Approximate values from a learned model (not simulated directly)

Calculations on GdNi4B [P6/mmm] with ML-DFT-r2SCAN yield an interband ε2 (1 eV) of 42.9.
With ML-DFT-r2SCAN, we obtain for CrNi₃ [#221] an interband ε2 (1 eV) of 41.2.
Calculations on YPtZn2Sn [Imm2] with ML-DFT-r2SCAN yield an interband ε2 (1 eV) of 30.2.
Calculations on TiV₅W₆ [#71] with ML-DFT-r2SCAN yield an interband ε2 (1 eV) of 21.3.
With ML-DFT-r2SCAN, we obtain for Na₄SnZn₃ [#25] an interband ε2 (1 eV) of 20.0.
Calculations on AlBGdTa₃Ti [#8] with ML-DFT-r2SCAN yield an interband ε2 (1 eV) of 34.7.
Calculations on Ni₁₁SiY [#12] with ML-DFT-r2SCAN yield an interband ε2 (1 eV) of 47.2.
With ML-DFT-r2SCAN, we obtain for Ag₅B₃ [#140] an interband ε2 (1 eV) of 38.6.